Machine-learning estimates for materials that may not exist:

ML-r²SCAN+rVV10 run on non-crystalline sodium tin silicon gallium oxide (Sn/(Na+Sn+Si+Ga) = 0.23, Si/(Na+Sn+Si+Ga) = 0.18, Ga/(Na+Sn+Si+Ga) = 0.17) (remark: a learned potential made the glass) finished: Young's modulus = 67 GPa
ML-r2SCAN meta-GGA run on SnAl₂Ti(116) surface (I4/mmm, #139) finished: work function = 4.19 eV
ML-r²SCAN+rVV10 run on amorphous Ti68Hf22Ag10 oxide (remark: a learned potential made the glass) finished: Young's modulus = 123 GPa
an ML model of a dielectric-dependent hybrid with spin–orbit coupling run on LaYO₃/SrSn₀.₇₅Zr₀.₂₅O₃ interface, coherently strained to (001)-oriented KTaO₃ (remark: this method failed a lab check) finished: electron barrier from the first layer into the second = -2.02 eV